Approximate values from a learned model.

Within ML-r2SCAN+rVV10, amorphous Si0.71Sn0.29O2 (remark: a learned potential made the glass) is found to have a formation energy E_f of -2.55 eV/atom.